Estimated by a model fitted to DFT

Compound; Symmetry; Case; Theory; Remark; Result
wurtzite GaN; P63mc; interstitial N beside an extra, interstitial Be atom; surrogate HSE06; -; fixed-charge binding energy for Be_i(+2) + N_i(-1) → Be_i–N_i(+1) 2.66 eV
C54 TiSi2; -; I_Si bound to a nearest-neighbour Si vacancy; estimated r2SCAN; -; migration barrier 1.28 eV
cuprite Cu2O; -; Mo on Cu's site next to Zr on Cu's site; surrogate HSE06; -; binding energy, neutral complex from neutral partners -0.08 eV
rutile GeO2; -; nearest-neighbor pair of a Zr atom occupying a Ge site and Zn at a Ge site; ML-HSE06; shallow levels aren't counted; ε(0/-1) − E_V 0.85 eV
zinc-blende InP; -; Na on the In sublattice next to the Li-on-In substitution; ML-HSE06; -; binding energy (positive if they attract) (Li_In(0) + Na_In(0) → Li_In–Na_In(0)) 1.04 eV
2H-MoS2; P63/mmc; nearest-neighbour pair of the Mo vacancy and Y substituting for Mo; ML-estimated HSE06; -; binding energy (attraction positive) for Y_Mo(-2) + v_Mo(-1) → Y_Mo–v_Mo(-3) 0.81 eV
monoclinic ZrO2; -; S occupying one O site and a single Zr vacancy side by side; surrogate HSE06; -; binding energy (positive if they attract) (S_O(+4) + v_Zr(0) → S_O–v_Zr(+4)) 7.23 eV
bixbyite Y2O3; -; Cl_O-V_O pair; ML-estimated HSE06; shallow levels aren't counted; transition level for +2/+1 relative to the VBM 3.97 eV
monoclinic HfO2; -; substitutional Be on the Hf site as a nearest neighbour of the Ba-on-Hf substitution; ML-predicted HSE06; -; complex binding energy, Ba_Hf(-2) + Be_Hf(-2) → Ba_Hf–Be_Hf(-4) 0.29 eV
4H-SiC; -; F_C substitutional defect with B occupying one Si site as its nearest neighbour; estimated HSE06; -; binding energy, neutral complex from neutral partners 4.21 eV
YOF; -; Br atom at an interstitial site with charge +1, rhombohedral; estimated r2SCAN; -; migration enthalpy 1.28 eV
alpha-Al2O3; R-3c; nearest-neighbour configuration of Lu at a site normally held by Al and Cl occupying one O site; surrogate HSE06; -; binding energy evaluated at the valence band's top 0.22 eV